Output of a DFT surrogate for known or invented materials.

BaCd2GaSe4 (I-42m, tetragonal), at a temperature of 300 K; ML-DFT (r2SCAN); phonon frequency below which 50% of the heat is carried: 27 cm-1
O3SeSnZr (Pmn21, orthorhombic), at a temperature of 300 K; ML-r2SCAN+rVV10; phonon frequency below which 50% of the heat is carried: 57 cm-1
GaKS2 (C2/c, monoclinic), at a temperature of 300 K; ML-r2SCAN+rVV10; phonon frequency below which 50% of the heat is carried: 46 cm-1
BaMg2Al2N4 (Cm), at 300 K; ML-DFT (r2SCAN); phonon frequency below which 50% of the heat is carried: 73 cm-1
As4CaO14Ta2 (C2/c, monoclinic), at a temperature of 300 K; ML-r2SCAN+U; phonon frequency below which 50% of the heat is carried: 48 cm-1
AlV2FeO8 (C2/m), at 300 K; ML-DFT (r2SCAN); phonon frequency below which 50% of the heat is carried: 84 cm-1
La6Pu2U3Fe3O23 (R3m), at 300 K; ML-r2SCAN+U; phonon frequency below which 50% of the heat is carried: 44 cm-1
GeS2Zn (P3m1, trigonal), at a temperature of 300 K; ML-r2SCAN+rVV10; phonon frequency below which 50% of the heat is carried: 47 cm-1
BiCuO3 (Pnma, orthorhombic), at a temperature of 300 K; ML-DFT (r2SCAN); phonon frequency below which 50% of the heat is carried: 42 cm-1
BCu2F8Li (P3m1, trigonal), at a temperature of 300 K; ML-DFT (r2SCAN); phonon frequency below which 50% of the heat is carried: 49 cm-1
AlAsTeZn (R3m, rhombohedral), at a temperature of 300 K; ML-DFT (r2SCAN); phonon frequency below which 50% of the heat is carried: 54 cm-1
BaNi(CO3)F2 (Pbcm), at 300 K; ML-DFT (r2SCAN); phonon frequency below which 50% of the heat is carried: 54 cm-1